Surrogate-model predictions

## SnO2 (100) with a Pt2Ge3 (100) overlayer
ML-estimated r2SCAN+rVV10 results
remark: this method failed a lab check: work of separation
work of separation: 1.4 J/m²

## P4/nmm AgLaOS(001) on P4/nmm PrOI(001)
ML-estimated r2SCAN+rVV10 results
work of separation: 0.5 J/m²